Estimates for ideal, clean interfaces

CsCl-type TiRe(100) deposited on cubic Cu3NbS4(100)
functional: ML-estimated r²SCAN+rVV10
remark: this method failed a lab check: work of separation
ideal work of separation: 2.22 J/m²